Estimated by a model fitted to DFT

ML-HSE06 predicts that interstitial Cl beside Cl substituting for C in 4H-SiC (remark: shallow levels aren't counted) has a 0/-1 level relative to the VBM of 2.97 eV.